These calculated values have been blurred a little, so none is exact.

The approximate HSE06 hybrid DFT functional places the pairing energy (neutral pair from neutral constituents, energy cost of separating the pair) for a complex of an aluminum atom occupying a zinc lattice site and a tin atom occupying a gallium lattice site in IGZO (P2/m, monoclinic, an ordered alloy) at -0.6 eV.
The work per unit area to separate the interface into two free surfaces for PbS(110) deposited on AlWO4(20-1), according to approximate r²SCAN+rVV10, is about 0.36 J/m2.
The approximate dielectric-dependent hybrid + spin-orbit coupling value of the barrier height for electrons going from β-Al0.5In0.25Ga1.25O3 to β-Al0.25Ga1.75O3 for β-Al0.5In0.25Ga1.25O3/β-(AlxGa1−x)2O3 (x = 0.125) on β-Al0.25Ga1.75O3(−201) is about -0.31 eV.
For migration of the tin interstitial in germanium dioxide (P42/mnm, tetragonal, rutile, q=+2) (remark: r2SCAN's barrier changed by -0.31 eV from the smaller supercell to the larger, so it may not be converged in the cell's size; In r2SCAN, at the highest saddle, a mostly filled level lies 0.25 eV above the host's conduction edge, so with that method's gap the defect may not hold this charge there), the upper bound on the 3D migration barrier expected from approximate r2SCAN meta-GGA is 3.32 eV.
Next is GaAs/AlxGa1−xAs (x = 0.625) on AlAs0.8125Sb0.1875(001), where approximate HSE06 + spin-orbit coupling puts the barrier height for electrons going from GaAs to Al0.625Ga0.375As at 0.26 eV.
Our approximate HSE06 + spin-orbit coupling estimate of the barrier height for holes going from In0.25Al0.5625Ga0.1875As to In0.6875Al0.3125As0.0625P0.9375 for In0.25Al0.5625Ga0.1875As/In0.6875Al0.3125As0.0625P0.9375 on GaAs(001) is 0.10 eV.
Note on C on N's site next to a vacancy of B in h-BN (P63/mmc) (remark: C_N–v_B(+2) can rearrange into a lower defect; C_N–v_B(+1) can rearrange into a lower defect; C_N–v_B can rearrange into a lower defect): (2+/+) CTL above the VBM with approximate r2SCAN meta-GGA is about 1.58 eV.
With the approximate HSE06 + spin-orbit coupling functional, the barrier height for electrons going from GaAs to Al0.625Ga0.375As0.75P0.25 for GaAs/Al0.625Ga0.375As0.75P0.25 on GaAs(001) works out to 0.1 eV.
With exchange and correlation described by approximate r²SCAN+rVV10 with HSE06 band edges, the barrier height ΦBn for Fm-3m Yb(100) on I4/mcm Ba3SiO5(001) (remark: this method failed a lab check: a barrier's change between two metals on one substrate) is 1.9 eV.
In the approximate HSE06 + spin-orbit coupling description of InxAl1−xP (x = 0.625)/InxGa1−xP (x = 0.6875) on In0.6875Ga0.3125P(001), the barrier height for electrons going from In0.625Al0.375P to In0.6875Ga0.3125P is about -0.40 eV.
The predicted upper bound on the migration barrier in the (1 0 0) plane for migration of the silicon interstitial in alumina (C2/m, monoclinic, θ-phase, q=+4) (remark: In r2SCAN a form with the displaced host atom further from the guest, or the host further rearranged, lies up to 0.2 eV below the lowest compact form), using approximate r2SCAN meta-GGA, is 2.4 eV.
Evaluating the pairing energy ((Al_Ga-C_O)^- formed from Al_Ga^0 + C_O^-, energy cost of separating the pair) for a complex of an aluminum atom occupying a gallium lattice site and a carbon atom occupying an oxygen lattice site in β-gallium oxide with approximate PBE0 gives -0.47 eV.
For ZnxCd1−xTe (x = 0.75)/MgSe1−xTex (x = 0.1875) on GaSb(001), we find the approximate HSE06 + spin-orbit coupling barrier height for electrons going from Zn0.75Cd0.25Te to MgSe0.8125Te0.1875 to be -0.17 eV.
